Surrogate-model predictions

Calculations on pyrite-type PdAs₂(100) with a rutile-type IrO₂(100) overlayer with ML-r2SCAN+rVV10 yield a work of interfacial separation of 2.14 J/m^2.
With ML-r2SCAN+rVV10, we obtain for rhombohedral Sr₂NI(0001) with an α-Ta(111) overlayer (remark: this method failed a lab check: work of separation) a work of interfacial separation of 0.64 J/m^2.